Estimates, from a fitted model

ML-estimated Debye temperature [kelvin]:
ordered K$_{0.5}$Na$_{0.5}$ = 119
Ba0.93Sm0.07Pb3 = 130
Ti$_{3}$Pt$_{0.19}$Au$_{0.81}$ intermetallic = 340
SrSbPt = 210
cerium holmium carbide (CeHoC) = 220
BaPtGe$_{0.05}$Si$_{2.95}$ = 355
SrSiRh$_{3}$ = 290
magnesium cobalt selenide (Mg$_{0.88}$Co$_{0.12}$Se) (#186) = 291
CuLiAsO$_{4}$ = 445
ScZnP = 446
zinc zirconium nickel phosphide (ZnZrNi$_{2}$P$_{2}$) (#216) = 397
LuAgAs2 (P4/nmm) = 240
lutetium niobium oxide (Lu$_{6}$NbO$_{12}$) = 397
TaSiAu = 303
lanthanum yttrium copper telluride (La$_{0.7}$Y$_{0.3}$Cu$_{0.4}$Te$_{2}$) = 208
La2Co7 = 239